Estimated by a model fitted to DFT

According to ML-predicted r²SCAN+rVV10, ZrSi (010) (Cmcm) on top of BiGaO₃ (001) (Pcca) (remark: this method failed a lab check: work of separation) has a W_sep of 1.16 J m⁻². At the ML-predicted r²SCAN+rVV10 level, KPrO₂ (10-14) (R-3m) on top of ScAlN₂ (010) (Pmc2₁) [wurtzite (10-10)] shows a W_sep of 1.05 J m⁻².